Estimates, from a fitted model

For each compound: ML-estimated work function [electronvolts]; ML-estimated Debye temperature [K]; ML-estimated highest optical phonon frequency [cm⁻¹]; ML-estimated volume per atom [Å³]
SrS6 is 4.87 224 498 24.7
Eu2S3 is 4.25 264 283 22.3
CdPSSe4Tl is 5.19 165 503 26.8
CsAs2Ru2 is 1.89 217 320 23.8
Pm-3m Ce0.98Sm0.02B6.2 is 2.61 674 1287 10.09
AuC18Cl10F5 is 5.38 174 1706 16.87
CrAsS4 is 4.91 268 468 20.6
SiK2 is 1.86 219 319 36.4
LiHoTe2 is 4.61 200 214 28.4
Li3Y4Sn8C2N13 is 4.35 342 1227 15.42
Ti3Eu is 3.34 259 235 21.6
BiSeCl is 5.16 149 227 27.4
CeS6 is 4.71 227 522 24.4
Eu2O is 2.43 210 196 25.7
ytterbium digermanide is 3.85 261 224 20.8
Ce0.9Nd0.1Te1.95 is 4.33 204 159 31.0